- cubic IrCoSc₂ (Pm3̄m, cubic): ML-r2SCAN meta-GGA plasma frequency 3.6 eV
- tetragonal Co₂ErB₂C (I4/mmm, tetragonal): ML-r2SCAN meta-GGA plasma frequency 3.1 eV
- tetragonal Ag₃GeTe₄ (I4̄2m, tetragonal): ML-r2SCAN meta-GGA plasma frequency 2.7 eV
- rhombohedral ordered LaMg₁.₅Zn₀.₅ (R3̄m, rhombohedral): ML-r2SCAN meta-GGA plasma frequency 3.4 eV
- monoclinic Ag₄NiCuTi₂ (P2/m, monoclinic): ML-r2SCAN meta-GGA plasma frequency 3.3 eV
- monoclinic CaRu₂La₄ (C2/m, monoclinic): ML-r2SCAN meta-GGA plasma frequency 2.3 eV
- Ti2AlGe3 (Pmmn): ML-r2SCAN meta-GGA plasma frequency 3.1 eV
- Sr5In6 (P-6m2): ML-r2SCAN meta-GGA plasma frequency 2.5 eV
- tetragonal TaInSe₂ (P4/mmm, tetragonal): ML-r2SCAN, from the Fermi surface mean intraband plasma frequency 4.7 eV
- tetragonal CoNiSr₂O₆ (I4/mmm, tetragonal): ML-r2SCAN+U plasma frequency 2.7 eV
- tetragonal IrRuLa₂P₂O₂ (P4̄m2, tetragonal): ML-r2SCAN meta-GGA plasma frequency 3.0 eV
- tetragonal Zn₂CuPt₂NiTi₂ (P4̄m2, tetragonal): ML-r2SCAN meta-GGA plasma frequency 3.6 eV
- rhombohedral Al₃Ca₂ (R3̄m, rhombohedral): ML-r2SCAN meta-GGA plasma frequency 3.9 eV
- tetragonal Ga₄K₃AgSr₂ (P4̄m2, tetragonal): ML-r2SCAN meta-GGA plasma frequency 2.9 eV
- trigonal Sc₄NaB₄O₂N (P3̄m1, trigonal): ML-r2SCAN, from the Fermi surface mean intraband plasma frequency 2.9 eV
- Ba2NiNbO6 (Fm-3m): ML-r2SCAN+U plasma frequency 2.2 eV
- triclinic AgGa₂In₃ScLa (P1̄, triclinic): ML-r2SCAN meta-GGA plasma frequency 3.6 eV
- orthorhombic NiCo₃La₄ (Pmm2, orthorhombic): ML-r2SCAN meta-GGA plasma frequency 2.1 eV
- tetragonal Al₅CoGd (P4/mmm, tetragonal): ML-r2SCAN+rVV10 plasma frequency 4.1 eV
- triclinic Ti₃Zn₄ (P1, triclinic): ML-r2SCAN meta-GGA plasma frequency 2.6 eV
- orthorhombic Cu₆Na₂SiC₃ (Imm2, orthorhombic): ML-r2SCAN meta-GGA plasma frequency 3.5 eV
- tetragonal MnAu₂Mg (P4/mmm, tetragonal): ML-r2SCAN meta-GGA plasma frequency 6.7 eV
- rhombohedral AlPd₆Y₂B (R3̄m, rhombohedral): ML-r2SCAN meta-GGA plasma frequency 3.2 eV
- monoclinic Ag₃Ni₂La₄ (P2/m, monoclinic): ML-r2SCAN meta-GGA plasma frequency 2.9 eV
- monoclinic Rh₁₅Pt₉Co₁₄Ga₂ (P2/c, monoclinic): ML-r2SCAN meta-GGA plasma frequency 3.8 eV
- TiRhPt2 (P4/mmm): ML-r2SCAN meta-GGA plasma frequency 4.6 eV
- Sr2Pd6Mg (C2/m): ML-r2SCAN meta-GGA plasma frequency 3.2 eV
- monoclinic Ir₂₀Ga₂Al₃Sc₉Ca₆ (P2/m, monoclinic): ML-r2SCAN meta-GGA plasma frequency 4.0 eV
- tetragonal Mg₉NbSc₂ (P4/mmm, tetragonal): ML-r2SCAN meta-GGA plasma frequency 3.3 eV
- monoclinic IrSc₃Se₄ (C2/m, monoclinic): ML-r2SCAN meta-GGA plasma frequency 1.1 eV
- monoclinic Pd₅ScMg₃Ba₂ (P2/m, monoclinic): ML-r2SCAN meta-GGA plasma frequency 3.5 eV
- monoclinic Pt₂PdSr₂ (C2/c, monoclinic): ML-r2SCAN meta-GGA plasma frequency 2.6 eV